Estimated by a model fitted to DFT

Calculations on Fm-3m Na2Se(111) on Amm2 BaTiO3(010) with ML-predicted r2SCAN+rVV10 yield an interface separation energy of 0.43 J/m².
Calculations on cubic Co2MnSn(111) on a cubic Ni3Ge(110) substrate with ML-predicted r2SCAN+rVV10 yield an interface separation energy of 4.63 J/m².
Calculations on cubic YZn(110) on a tetragonal InGaSb2(112) [zincblende (110)] substrate with ML-predicted r2SCAN+rVV10 (remark: this method failed a lab check: work of separation) yield an interface separation energy of 1.75 J/m².
With ML-predicted r2SCAN+rVV10, we obtain for tetragonal Ca4Bi2O(001) on a gallium selenide (0001) [P-6m2] substrate an interface separation energy of 0.35 J/m².